Crystal	Symmetry	Case	Functional	Remark	Result
Ca2 Ga1 Nb1 O6	No. 87	(100)-oriented surface, from the bulk band edges	ML-r²SCAN	-	ionization energy 7.1 eV
B1 N1 Sn2 Ti4	No. 164	(101̄1)-oriented surface	ML-r²SCAN	-	adsorption energy of O by r2SCAN -2.4 eV
As2 Ca1	No. 12	-	ML-r²SCAN	-	shear modulus 27 GPa
O1 Se1 Si1	No. 24	O vacancy	ML-r2SCAN with HSE06 band edges	further charges may be stable	transition level above valence band (0/-1) 3.6 eV
Pd1 Sb2 Se6 Si1	No. 13	-	ML-r2SCAN+rVV10	-	predicted band gap 0.6 eV
SrHf₀.₂₅Ti₀.₇₅O₃/CaZr₀.₂₅Ti₀.₇₅O₃ heterostructure, strained to SrTiO₃ (001)	-	-	an ML model of a dielectric-dependent hybrid + SOC	this method failed a lab check	hole barrier from the first layer into the second 0.2 eV
LiAlO2	Pnma	-	ML-r²SCAN	without LO-TO splitting	highest zone-center phonon 820 cm⁻¹
CaFe2O4-type BaLa₂O₄	-	(001)-oriented surface	ML-r2SCAN+rVV10	-	ionization energy 4.7 eV